Rough figures, taken from calculations and perturbed at random

[approximate HSE06] monoclinic HfO2 (P21/c), nearest-neighbour configuration of the Si-on-Hf substitution and one In atom in place of a host Hf atom (remark: some electrons of In_Hf–Si_Hf(-2) may be the host's own; some electrons of In_Hf–Si_Hf(-3) may be the host's own): ε(-2/-3) referenced to the valence band edge = 5.22 eV